Neural-network predictions for materials that may not exist (not first-principles results):

With ML-r²SCAN+rVV10 with HSE06 band edges, we obtain for a PdCoO₂ (01-15)/YF₃ (010) Schottky contact (remark: this method failed a lab check) an electron barrier height of 4.10 eV.

With ML-r²SCAN+rVV10 with HSE06 band edges, we obtain for a Ti₂AlC (0001)/Ba₂ZnBi₂ (010) Schottky contact (remark: this method failed a lab check) an electron barrier height of 0.05 eV.

Calculations on R-3m Ti5Al2C3(0001) on P6322 SrTa4O11(10-12) with ML-r²SCAN+rVV10 with HSE06 band edges (remark: this method failed a lab check) yield an electron barrier height of 0.60 eV.

With ML-r²SCAN+rVV10 with HSE06 band edges, we obtain for I4/mcm CuAl2(110) on P2/c GdTaO4(001) (remark: this method failed a lab check; 4f levels left out) an electron barrier height of 0.72 eV.

With ML-r²SCAN+rVV10 with HSE06 band edges, we obtain for a TiAl (101)/Ba₄Sb₂O (101) Schottky contact (remark: this method failed a lab check) an electron barrier height of 0.04 eV.

Calculations on P4/mmm CuAu(101) on F-43m BAs(110) with ML-r²SCAN+rVV10 with HSE06 band edges (remark: this method failed a lab check) yield an electron barrier height of 1.39 eV.

Calculations on a Ti₅Si₄ (001)/Ge₂As₂Te₅ (0001) Schottky contact with ML-r²SCAN+rVV10 with HSE06 band edges (remark: this method failed a lab check) yield an electron barrier height of 0.12 eV.

Calculations on a Cu (100)/BaTiF₆ (01-12) Schottky contact with ML-r²SCAN+rVV10 with HSE06 band edges (remark: this method failed a lab check) yield an electron barrier height of 0.59 eV.

Calculations on a NiSb (10-10)/CsICl₂ (10-11) Schottky contact with ML-r²SCAN+rVV10 with HSE06 band edges (remark: this method failed a lab check) yield an electron barrier height of 1.51 eV.

Calculations on a body-centered cubic W (100)/InGaAs₂ (112) [zincblende (110)] Schottky contact with ML-r²SCAN+rVV10 with HSE06 band edges (remark: this method failed a lab check) yield an electron barrier height of 0.07 eV.

With ML-r²SCAN+rVV10 with HSE06 band edges, we obtain for a Nb₃Al₂C (100)/AlN (11-20) Schottky contact (remark: this method failed a lab check) an electron barrier height of 2.58 eV.

Calculations on a PdTe₂ (0001)/KBr (100) Schottky contact with ML-r²SCAN+rVV10 with HSE06 band edges (remark: this method failed a lab check) yield an electron barrier height of 3.49 eV.

Calculations on a W₅Si₃ (110)/polar orthorhombic ZrO₂ (100) Schottky contact with ML-r²SCAN+rVV10 with HSE06 band edges (remark: this method failed a lab check) yield an electron barrier height of 1.45 eV.

Calculations on a WC (11-20)/GeSe (100) Schottky contact with ML-r²SCAN+rVV10 with HSE06 band edges (remark: this method failed a lab check) yield an electron barrier height of 0.48 eV.

Calculations on a Mn₅Ge₃ (10-10)/TeO₂ (101) Schottky contact with ML-r²SCAN+rVV10 with HSE06 band edges (remark: this method failed a lab check) yield an electron barrier height of 1.64 eV.

With ML-r²SCAN+rVV10 with HSE06 band edges, we obtain for a TiC (100)/SiS₂ (100) Schottky contact (remark: this method failed a lab check) an electron barrier height of 1.16 eV.